# Surrogate-model predictions

According to ML-DFT-r2SCAN, the (10-11) surface of Li6NpO6 (space group R-3m) has a surface energy γ of 0.69 J/m².

According to ML-r2SCAN+rVV10, Sn₀.₀₆Ge₀.₆Sb₀.₁Te₀.₂₄ glass (remark: a learned potential made the glass) has a formation energy of 0.11 eV per atom.

At the ML-r2SCAN with HSE06 band edges level, TiCr₂ in contact with diamond(001) (remark: this method failed a lab check) shows a Schottky barrier Φn of 3.84 eV.

At the ML-DFT-HSE06 level, Sc₂IrO₅ (space group P1̄) shows a predicted band gap Eg of 1.42 eV.

According to ML-r2SCAN+rVV10, the ScLa₂In (100) surface (space group I4/mmm) has a WF of 3.17 eV.

According to ML-r2SCAN+rVV10, Th₃Sn₄ (space group I4̄3d) has a formation energy per atom of -0.65 eV per atom.

According to ML-r2SCAN+rVV10, the ScTaS₄ (111̄) surface (space group C2/m) (from the bulk band edges) has an ionization energy of 6.25 eV.

According to ML-RPBE, the CeTiSi (104) surface (space group I4/mmm) has a RPBE adsorption energy of H of -0.83 eV.

At the ML-r2SCAN+rVV10 level, a neutral vacancy on the oxygen sublattice in Ni₂Sb₂O₅ (space group P3̄m1) (O-rich) shows an E_f of 3.39 eV.

At the ML-DFT-r2SCAN level, Mn₆IrPt (space group P1̄) shows a predicted band gap Eg of 0.00 eV.

According to ML-DFT-r2SCAN, Mg₂ZnP₂ (space group P3m1) has a high-frequency dielectric constant ε∞ (r2SCAN) of 9.4.

At the ML-DFT-r2SCAN level, the Sr₂Au₃ (100) surface (space group Cmce) shows a WF of 3.11 eV.

According to ML-r2SCAN on a learned potential's paths, vacancy-mediated silver self-diffusion in K₂Ag₂SiS₄ (space group Fddd) (ion charge: 1, path: the easiest) has an activation energy for migration of 0.70 eV.

According to ML-DFT-r2SCAN, CsIrSe₂ (space group R3̄m) (temperature: 300) has a mean κ_lat at room temperature with no phonon–isotope scattering (r2SCAN phonon BTE) of 5.9 W m-1 K-1.

According to ML-DFT-r2SCAN, the Pb–Sr antisite pair in Pb₂SrIrO₆ (space group C2/m) (charge: 0) has a site-exchange energy for two neighboring atoms of 0.22 eV.

At the ML-DFT-r2SCAN level, CaAc₂PtO₆ (space group Cc) shows a conduction-band effective mass of 1.91 mₑ.